Surrogate-model predictions

Pt(111) (Fm-3m) deposited on IrSi(011) (Pnma)
functional: ML-estimated r2SCAN+rVV10
ideal work of separation: 3.53 J m-2

C-ended Ti3AlC(001) (antiperovskite type)–Au(001) interface
functional: ML-estimated r2SCAN+rVV10
remark: this method has passed no lab check, and failed one on pairs that react
ideal work of separation: 2.75 J m-2